compound, space group, system, functional, remark, result
orthorhombic C4H7GaO8, "Ibam, No. 72", -, ML-HSE06, -, estimated band gap 6.54 eV
triclinic MoN3Sr, "P1, No. 1", O substituting for N (O_N), ML-HSE06, further charges may be stable, E(+/0) - E_VBM 1.15 eV
orthorhombic Ag18Ga6S21Se2Te, "Cmcm, No. 63", -, ML-r2SCAN, -, high-frequency dielectric constant ε∞ (r2SCAN) 8.1
monoclinic F4HP, "P2_1/c, No. 14", -, ML-r2SCAN, -, hole effective mass 9.0 mₑ
α-S3Tb2, -, "Pr substituting for Tb (Pr_Tb), in the growth that favours it most", ML-r2SCAN with HSE06 band edges, further charges may be stable, formation energy with the Fermi level at midgap 0.06 eV
film of P-6m2 NbN (10-10) on F-43m ZnS (110), -, -, ML-r2SCAN+rVV10 with HSE06 band edges, this method failed a lab check, ΦBn 2.16 eV
orthorhombic CaSiSr, "Pnma, No. 62", (0 0 1) surface plane, ML-RPBE, -, RPBE-calculated oxygen adsorption energy ΔE_O* -1.50 eV
ZrGa2Fe3SnO11, Pc, -, ML-r2SCAN+rVV10, -, effective mass of electrons 9.1 mₑ
Os (0001) contact to SnSe monolayer, -, -, ML-r2SCAN+rVV10 with HSE06 band edges, this method failed a lab check, ΦBn 0.72 eV
In0.25Al0.6875Ga0.0625P/GaPSb (12.5% Sb) on Al0.3125Ga0.6875P(001), -, -, ML-HSE06 + SOC, this method failed a lab check, conduction band offset ΔEc (positive if lower in In0.25Al0.6875Ga0.0625P) 0.37 eV
α-cristobalite-structured SiO2 (111) covered by K (110), -, -, ML-r2SCAN+rVV10 with HSE06 band edges, -, ΦBn 2.64 eV
Nb (100) contact to GaS monolayer, -, -, ML-r2SCAN+rVV10 with HSE06 band edges, this method failed a lab check, ΦBn 1.71 eV